Calculated results with some random noise added

compound, system, theory, binding energy Eb for neutral pair from neutral constituents (positive if bound) [eV]
alpha-quartz SiO2, sulfur substitutional on oxygen neighboring the oxygen vacancy, approximate DFT-HSE06, 0.74
Si, boron substitutional neighboring a tin substitutional, approximate DFT-HSE06, 0.05